Estimates, from a fitted model

For each compound: ML-estimated linear thermal expansion coefficient [10⁻⁶/K]; ML-estimated average atomic volume [Å³]; ML-estimated melting temperature T_m [kelvin]
Hf3AlCN = 7.1, 14.57, 2695
Tb3BMoO9 = 8.2, 12.19, 1754
Ba6La8Si2Pb3O28 = 10.9, 16.17, 1882
Cr2TiAlC2 = 11.1, 11.10, 2031
Ba0.06Sr0.94FeO2.979 = 11.8, 11.72, 1709
Eu3Cr2Si3O12 = 6.6, 11.73, 1960
Co6W6N (Fd-3m) = 7.8, 12.42, 1929
Mo0.2V0.8 = 8.2, 14.08, 1994